Rough figures, taken from calculations and perturbed at random

crystal	symmetry	case	theory	remark	result
SiGe, ordered as zinc blende (the real alloy is random)	-	P on the Si site paired with substitutional Sb on the Si sublattice	approximate HSE06	P_Si(+1) can rearrange into a lower defect	binding energy (Fermi level at the conduction band's bottom) -0.24 eV
monoclinic HfO2	P21/c	N_O substitution paired with a titanium atom occupying a hafnium site	approximate HSE06	-	charge-conserving binding energy for N_O(+2) + Ti_Hf(0) → N_O–Ti_Hf(+2) 1.1 eV